Properties predicted by machine learning for known or invented materials (not calculations)

[ML-r2SCAN] Hf6La3P (Cmc21), (331) surface: surface energy σ = 1.3 J/m²
[ML-r2SCAN+rVV10] Nb (110) coating on niobium monoxide-type NbO (110) (remark: this method failed a lab check): work of separation (WoS) = 3.7 J/m²
[ML-r2SCAN] Rb2SrTa2O7 (I4/mmm): ion-clamped dielectric constant (r²SCAN) = 3.9
[ML-HSE06] Sr2ScGaTe5 (Cmc21), (010) surface plane, from the bulk band edges: IP = 5.8 eV
[ML-HSE06] Gd2Ge2O7 (P1): estimated energy gap = 5.3 eV
[ML-r2SCAN with HSE06 band edges] Ba3Al2F12 (Pnnm), Si on Al's site, in the growth that favours it most (remark: further charges may be stable): energy of defect formation with the Fermi level at the gap centre = -0.4 eV
[ML-r2SCAN] fcc Sc, dilute solid solution of tin: enthalpy of solution from the pure element = -1.9 eV
[ML-r2SCAN+U] Cr(SeO3)F (P21/c), (100) surface plane, from the bulk band edges: IP = 7.7 eV
[ML-r2SCAN+rVV10] Ag2CdSiTe4 (I-4), (112) surface: surface energy σ = 0.4 J/m²
[ML-r2SCAN+rVV10] ZrTi3Te8 (R-3m), neutral Zr vacancy, Zr-rich: energy of formation = 4.8 eV
[ML-r2SCAN] Mg3Ca4 (I4/mmm), (105) surface: surface energy σ = 0.6 J/m²
[ML-r2SCAN+rVV10 with HSE06 band edges] Co(0001) on AlF3(01−12) (rhombohedral trifluoride structure): n-type Schottky barrier = 2.3 eV
[ML-r2SCAN+rVV10] (PO)(BF4) (Pnma), (210) surface plane: surface energy σ = 0.1 J/m²
[ML-BEEF-vdW, on RPBE's structures] TiAgB (P-3m1), (0001) surface: energy of adsorption Ead of oxygen at the BEEF-vdW level = 1.8 eV
[ML-r2SCAN with hybrid band edges] amorphous Ge0.8Si0.2O2 on SiGe (remark: a learned potential made the glass; this method failed a lab check): ΔEc (Ge0.8Si0.2O2 minus SiGe) = 1.3 eV
[ML-r2SCAN] ScCo3Ga6O12N2 (P3m1): estimated energy gap = 1.2 eV
[ML-r2SCAN with HSE06 band edges] ScAsS3 (R-3), Mg on As's site (remark: further charges may be stable): (+1/0) thermodynamic transition level above the valence band edge = 0.3 eV
[ML-r2SCAN] Ba3Zr2Ti6CuO20 (P21/c), 300 K: lattice contribution to thermal conductivity in the isotopically pure limit = 2.2 W/m-K
[ML-r2SCAN+rVV10] Pm-3m Cu3Au(111) on Pnma YScO3(100) (remark: this method failed a lab check): work of interfacial separation = 1.2 J/m²
[ML-r2SCAN] a-AlBLiOxNy (Al:B:Li = 45:40:15, O:N = 95:5) (remark: a learned potential made the glass): DC dielectric constant = 6.4
[ML-HSE06] Cu3MnSe2S2 (C2): estimated energy gap = 0.0 eV
[ML-r2SCAN] BaSr5Ca6La5 (R-3m): E_form = 0.1 eV per atom
[ML-r2SCAN] PtSn2 on AlN(0001): interface energy E_int = 1.9 J/m²
[ML-r2SCAN+rVV10] P-62m Pd2Ge(10-10) on I41/amd WB(001) (remark: this method failed a lab check): work of interfacial separation = 3.2 J/m²